These calculated values have been blurred a little, so none is exact

When substitutional yttrium on the hafnium sublattice next to yttrium replacing a hafnium atom in monoclinic HfO2 is calculated with approximate HSE06, the thermodynamic charge transition level (0/-1) from the valence band is 0.74 eV.

When Hf on the Al sublattice as a nearest neighbour of the H_i defect in θ-Al2O3 is calculated with approximate HSE06, the ε(0/-1) − E_V is 6.21 eV.

We ran approximate HSE06 on the W_Hf substitutional defect in the first coordination shell of the Sr-on-Hf substitution in Hf0.5Zr0.5O2 in hafnia's polar orthorhombic form, with Hf and Zr in alternate (001) planes (remark: the host may rearrange around Sr_Hf–W_Hf(+2)) and found that its +2/0 thermodynamic level (from VBM) is 1.26 eV.